A fitted model's guesses for materials that may not exist (not simulated directly).

Formula; Symmetry; Functional; Result
hexagonal Al4Te3S; P63mc; ML-r²SCAN and r²SCAN+rVV10; high-frequency dielectric constant 6.70
Sr2Ca6BeCl18; P-31m; ML-r²SCAN+rVV10 and HSE06; high-frequency dielectric constant 2.62
monoclinic Nd2CuO4; Cm; ML-HSE06; high-frequency dielectric constant 4.64
triclinic AuAsAt; P-1; ML-r²SCAN and r²SCAN+rVV10; high-frequency dielectric constant 12.6
Sr2PaAs3; C2/c; ML-r²SCAN; high-frequency dielectric constant 11.4
triclinic Sb2XeF16; P-1; ML-HSE06; high-frequency dielectric constant 2.10
C7H5ClN4; P-1; ML-r²SCAN and r²SCAN+rVV10; high-frequency dielectric constant 3.05
orthorhombic Fr3SiAs4; Pmmn; ML-r²SCAN; high-frequency dielectric constant ε_∞ (r2SCAN) 6.29
monoclinic MgSrP2O7; C2; ML-PBEsol+U; high-frequency dielectric constant 2.76
orthorhombic Y3BiIr2O9; Pnma; ML-HSE06+D3; high-frequency dielectric constant 5.56
hexagonal CaZnAs; P63/mmc; ML-r²SCAN; high-frequency dielectric constant 12.4
monoclinic HgMnTe3O12; P2/c; ML-r²SCAN+U and PBEsol+U; high-frequency dielectric constant 5.24
Lu4MgGa6O16; C2/m; ML-r²SCAN; high-frequency dielectric constant ε_∞ (r2SCAN) 3.63
rhombohedral K4MgBi2; R-3m; ML-r²SCAN and r²SCAN+rVV10; high-frequency dielectric constant 5.82
orthorhombic AlGaSn3As2S11; Pmmn; ML-r²SCAN and r²SCAN+rVV10; high-frequency dielectric constant 7.67
monoclinic SbSiSe; C2/m; ML-r²SCAN; high-frequency dielectric constant ε_∞ (r2SCAN) 9.1
monoclinic CaLaMnN4; P21/m; ML-HSE06; high-frequency dielectric constant 5.92
orthorhombic Na3PSe2SO; Imm2; ML-HSE06; high-frequency dielectric constant 3.64
Mg3Zn2OS4; Imm2; ML-r²SCAN and r²SCAN+rVV10; high-frequency dielectric constant 4.22
orthorhombic Ca2CrO4; Pnma; ML-HSE06; high-frequency dielectric constant 3.35
monoclinic Ag3BiS3; P21/c; ML-r²SCAN; high-frequency dielectric constant ε_∞ (r2SCAN) 9.0
tetragonal MgSb2; P43212; ML-r²SCAN; high-frequency dielectric constant 10.1
tetragonal Ca2AlAtO6; I4/mmm; ML-r²SCAN+U and HSE06; high-frequency dielectric constant 4.56
Mo3I2Br6Cl; Pmmn; ML-r²SCAN+U+rVV10 and PBEsol+U; high-frequency dielectric constant 4.89
CsYBr4; P21212; ML-r²SCAN; high-frequency dielectric constant ε_∞ (r2SCAN) 2.96
monoclinic Nd2Si2O7; P21/c; ML-r²SCAN; high-frequency dielectric constant 3.29
Na2LiCl3; Cmcm; ML-r²SCAN; high-frequency dielectric constant ε_∞ (r2SCAN) 2.39
Sr2CaSnSe4; P2/m; ML-HSE06; high-frequency dielectric constant 6.27
orthorhombic K2BO2(OH); Pnma; ML-r²SCAN; high-frequency dielectric constant ε_∞ (r2SCAN) 2.34
orthorhombic Si3As3P3H16; I212121; ML-r²SCAN; high-frequency dielectric constant ε_∞ (r2SCAN) 2.98
rhombohedral Gd4Lu21Sc7O48; R3m; ML-r²SCAN; high-frequency dielectric constant ε_∞ (r2SCAN) 3.95
orthorhombic RbNa2Pb3Mg3In3Se12; Imma; ML-r²SCAN; high-frequency dielectric constant 8.9